Neural-network predictions (not simulated directly):

With an ML model of a dielectric-dependent hybrid+SOC, we obtain for the CaxPb1−xHfO3 (x = 0.5)/CaSnO3 interface (substrate: LaAl0.75In0.25O3(001)) (remark: this method failed a lab check) an electron barrier from the first layer into the second of -0.98 eV.
With ML-DFT-HSE06, we obtain for Mg3(BO3)P in P63/mmc an electronic permittivity of 3.97.
With ML-HSE06+SOC, we obtain for the Si1−xGex (x = 0.96875)/Si1−xGex (x = 0.53125) interface (substrate: Si0.25Ge0.75(001)) (remark: this method failed a lab check) an electron barrier from the first layer into the second of -0.28 eV.
With ML-DFT-r2SCAN, we obtain for LiCdAs7O19 in P1 a static dielectric constant of 10.8.
With ML-r2SCANh, we obtain for K3GeBS5 in P-1 a formation energy of -1.05 eV per atom.
Calculations on Ba4Zr3GeO12 in R3m with ML-DFT-HSE06 yield a static dielectric constant of 34.0.
Calculations on Ca incorporated on the Te sublattice in Sr4GeTe2 in I-42d (in the growth that favours it most) with ML-r2SCAN+rVV10 with HSE06 band edges (remark: further charges may be stable) yield a formation energy with Fermi level in mid gap of 2.28 eV.
Calculations on the (111) surface of FePd2Al in Fm-3m with ML-DFT-r2SCAN yield a surface energy of 1.75 J/m².
With ML-DFT-r2SCAN, we obtain for Fe6ZnTe in P4/mmm a bulk modulus of 127 GPa.
Calculations on the β-Al0.25In0.5Ga1.25O3/β-Ga2O3 interface (substrate: β-Al0.25In0.25Ga1.5O3(−201)) with an ML model of a dielectric-dependent hybrid+SOC (remark: this method failed a lab check) yield an electron barrier from the first layer into the second of -0.05 eV.
With ML-DFT-r2SCAN, we obtain for KRh4H3F8 in P-6m2 a bulk modulus of 66 GPa.
With ML-DFT-r2SCAN, we obtain for BiY/amorphous SiO2 (remark: a learned potential made the glass) a unrelaxed work of separation of 0.88 J/m².